# Values estimated by a neural network

## GaSb(110) [F-43m]/PbClF(001) [P4/nmm] interface, fit 2
ML-r2SCAN+rVV10 with HSE06 band edges results
VBO (GaSb relative to PbClF): 3.39 eV

## orthorhombic Hf2TiN (space group Immm, No. 71)
ML-r²SCAN results
E_f: -1.02 eV atom⁻¹

## orthorhombic Al2Nb3Zr3SiGe (space group Cmcm, No. 63)
ML-r²SCAN results
mean linear CTE at 300 K: 7.1 10⁻⁶/K

## monoclinic Cd3SrTe2Se6 (space group P21, No. 4)
ML-r²SCAN results
ion-clamped dielectric constant: 8.8

## Ag17Ge19S28Se36 glass
ML-r2SCAN+rVV10 results
remark: a learned potential made the glass
modulus of elasticity: 25.0 GPa

## triclinic C15H15TaO2 (space group P-1, No. 2)
ML-HSE results
estimated E_g: 3.33 eV

## amorphous B2Si2O7 on top of Si
ML-r2SCAN with hybrid band edges results
remark: a learned potential made the glass; this method failed a lab check
conduction-band offset ΔE_c (B2Si2O7 relative to Si): 3.53 eV

## trigonal Ge3S2Se (space group P3m1, No. 156)
ML-r2SCAN and r2SCAN+rVV10 results
static dielectric constant ε_0: 40.2

## interface of In0.5Ga0.5As0.5625P0.4375 with Si1−xGex (x = 0.59375), pseudomorphic on Ge(110)
ML-HSE06 + SOC results
remark: this method failed a lab check
VBO (In0.5Ga0.5As0.5625P0.4375 relative to Si0.40625Ge0.59375): -0.31 eV

## cubic WRu3In2O11 (space group Im-3m, No. 229)
ML-r²SCAN results
ω_p: 1.29 eV

## Ca5MgTi2Zn7Pt4 (space group P4/mmm)
ML-r²SCAN results
ω_p: 3.31 eV

## orthorhombic MgTbB5O10 (space group Fddd, No. 70), point defect Mg_B
ML-DD-RSH-CAM results
remark: further charges may be stable; 4f levels left out
donor level (0/+) above E_v: 1.65 eV

## monoclinic GaK3O3(20-1) slab (space group C2/m, No. 12)
ML-r²SCAN results
surface energy γ: 0.36 J m⁻²

## orthorhombic In3V7ScY2N15 (space group Pcca, No. 54)
ML-r²SCAN results
B_0: 200 GPa

## tetragonal Sc3Hf3Si2Ge2(101) slab (space group P-4m2, No. 115)
ML-GGA-PBEsol results
surface energy γ: 1.71 J m⁻²

## rhombohedral MoCrO3(10-14) slab (space group R3c, No. 161), from the bulk band edges
ML-r²SCAN results
ionisation energy: 5.26 eV